Crystal, Method, Remark, Young's modulus [GPa]
amorphous Ta83Si17 (at.%), ML-r2SCAN meta-GGA, a learned potential made the glass; the modulus is about 15% above a fully relaxed glass's, 173
amorphous Co91Nb4B5 (at.%), ML-r2SCAN meta-GGA, a learned potential made the glass; the modulus is about 15% above a fully relaxed glass's, 159
amorphous 87SiO2·13TiO2, ML-r2SCAN+rVV10, a learned potential made the glass, 63
amorphous (HfO2)0.615(ZrO2)0.208(SiO2)0.135(Ta2O5)0.042, ML-r2SCAN+rVV10, a learned potential made the glass, 130